Machine-learning estimates, not calculations

We ran ML-predicted r²SCAN+rVV10 on B2 NdCd(110) on cubic Si(111) (remark: this method failed a lab check: work of separation) and found that its work of separation is 2.53 J/m².

We ran ML-predicted r²SCAN+rVV10 on tetragonal W₂B(101) on cubic ZrMo₂(110) and found that its work of separation is 6.36 J/m².

We ran ML-predicted r²SCAN+rVV10 on δ-TaNi₃(001) on orthorhombic La₃TaO₇(110) (remark: this method failed a lab check: work of separation) and found that its work of separation is 1.43 J/m².

When rhombohedral Y₆WO₁₂(101̄1) on MoSi2-type OsAl₂(001) is calculated with ML-predicted r²SCAN+rVV10, the work of separation is 1.95 J/m².

When P-3m1 NiTe2(0001) on R-3m RbLaS2(10-14) is calculated with ML-predicted r²SCAN+rVV10 (remark: this method failed a lab check: work of separation), the work of separation is 0.38 J/m².

We ran ML-predicted r²SCAN+rVV10 on hexagonal Ru(101̄0) on tetragonal Nb₃B₂(110) and found that its work of separation is 5.72 J/m².

We ran ML-predicted r²SCAN+rVV10 on Pnma Fe3C(110) on Pm-3m NdHg(111) and found that its work of separation is 2.75 J/m².

We ran ML-predicted r²SCAN+rVV10 on Pnnm PtGe2(101) on Fm-3m Rh(111) and found that its work of separation is 3.39 J/m².

We ran ML-predicted r²SCAN+rVV10 on P63/mmc Ta2GaC(0001) on P63mc BeO(0001)A (remark: this method failed a lab check: work of separation) and found that its work of separation is 3.15 J/m².

We ran ML-predicted r²SCAN+rVV10 on Pmmm KAuO2(001) on R-3m NaInSe2(01-12) and found that its work of separation is 0.28 J/m².

When hexagonal Hf₂S(0001) on orthorhombic BaZnF₄(010) is calculated with ML-predicted r²SCAN+rVV10 (remark: this method failed a lab check: work of separation), the work of separation is 0.97 J/m².

We ran ML-predicted r²SCAN+rVV10 on bct In(101) on cubic Si(111) (remark: this method failed a lab check: work of separation) and found that its work of separation is 1.69 J/m².

When hexagonal Ru(0001) on tetragonal Ag₂BaGeS₄(001) is calculated with ML-predicted r²SCAN+rVV10 (remark: this method failed a lab check: work of separation), the work of separation is 1.99 J/m².

When B2 NdHg(111) on cubic HfO₂(111) is calculated with ML-predicted r²SCAN+rVV10 (remark: this method failed a lab check: work of separation), the work of separation is 1.08 J/m².

When I-4 Ni3P(110) on Fm-3m TbAs(100) is calculated with ML-predicted r²SCAN+rVV10, the work of separation is 1.85 J/m².

When Cmcm Pd3Te2(110) on Cmcm ScGe(001) is calculated with ML-predicted r²SCAN+rVV10, the work of separation is 2.26 J/m².

We ran ML-predicted r²SCAN+rVV10 on tetragonal Bi₂O₂Te(112) on rhombohedral NaErS₂(0001) and found that its work of separation is 0.62 J/m².

When Pm-3m Fe4N(111) on Pm-3m TbHg(111) is calculated with ML-predicted r²SCAN+rVV10, the work of separation is 3.5 J/m².

When Sr(111) deposited on PtSi(210) (MnP structure) is calculated with ML-predicted r²SCAN+rVV10 (remark: this method has passed no lab check, and failed one on pairs that react), the work of separation is 2.27 J/m².

We ran ML-predicted r²SCAN+rVV10 on oP₁₀-CrB₄(100) on Cu3Au-type HfIr₃(100) and found that its work of separation is 6.4 J/m².

When tetragonal TiAl(001) on trigonal MgBe₂N₂(0001) is calculated with ML-predicted r²SCAN+rVV10 (remark: this method failed a lab check: work of separation), the work of separation is 2 J/m².

We ran ML-predicted r²SCAN+rVV10 on hexagonal YB₂(112̄0) on C15 PrPt₂(110) and found that its work of separation is 3.4 J/m².

We ran ML-predicted r²SCAN+rVV10 on CrSi2-type NbGe₂(101̄0) on trigonal Pr₂O₂Se(0001) (remark: this method failed a lab check: work of separation) and found that its work of separation is 1.4 J/m².

We ran ML-predicted r²SCAN+rVV10 on face-centered cubic Au(111) on rhombohedral NaLuS₂(101̄4) (remark: this method failed a lab check: work of separation) and found that its work of separation is 0.82 J/m².